Estimates, from a fitted model

# ML-estimated bulk modulus [GPa]; ML-estimated shear modulus [GPa]; ML-estimated Debye temperature [K]
Pnma CeInAs: 63 33.8 220
Nb2SnO7: 150 72 480
P63/mmc HfFe0.17Al1.83: 130 78 390
Co3Cr3Si3V: 190 104 550
Cs6Li4Ag6Te7O25: 48 20.0 230
Na2NiH8Se2O12: 33 18.5 370
YAlN2: 150 72 550
Pnma NdAlS3: 90 42.1 360
Ba2.99Ca0.01MoNbO8.5: 70 39.5 330
SrRu2S3O14: 55 33.0 400
P63/mmc ScVGeC: 160 88 520
CuH4Sr2(BrO2)2: 40 18.7 280
CaC0.88Ge0.12O3: 74 36.0 500
SmErO3: 150 75 400
K3GaO3: 46 17.5 310
Ru0.8Al2.2C: 170 99 520